# A fitted model's guesses for possibly hypothetical materials

With ML-r²SCAN, we obtain for TaNbWOs (#107) a plasma frequency ωp of 4.19 eV.